amorphous Ti19.7Zr13.7O66.7; ML-r2SCAN+rVV10 (remark: a learned potential made the glass); density (d): 4.6 g/cm³
hexagonal Ga1 Mn2 Ni4 Sn1 (P-6m2); ML-DFT (r2SCAN); unscreened plasma frequency: 5.3 eV
orthorhombic Co1 Fe1 Si1 (Imma), (1 1 0) surface plane; ML-DFT (r2SCAN); WF: 4.7 eV
interface of AlAsSb (Sb content 93.75%) with In0.5Ga0.5As0.375Sb0.625 (substrate: GaAs(001)); ML-HSE06+SOC (remark: this method failed a lab check); conduction band discontinuity ΔEc (positive if higher in In0.5Ga0.5As0.375Sb0.625): -0.1 eV
amorphous GeAsSe (atomic ratio Ge:As:Se = 36:30:34); ML-r2SCAN+rVV10 (remark: a learned potential made the glass); Young's modulus of elasticity: 32 GPa
tetragonal Al3 Mo1 Tc4 (I4/mmm), (1 1 4) surface plane; ML-DFT (r2SCAN); WF: 4.7 eV
Ti3NbN (P4/mbm), (001) surface; ML-DFT (r2SCAN); surface energy σ: 2.2 J/m2
tetragonal Ag1 In1 S4 Zn2 (I-42m); ML-r2SCAN+rVV10; mean linear CTE at 300 K: 6 10⁻⁶/K